Estimates for ideal, clean interfaces

crystal  theory  work of separation [J/m^2]
InAs(110)/AgInSe2(101) interface  estimated r2SCAN+rVV10  0.7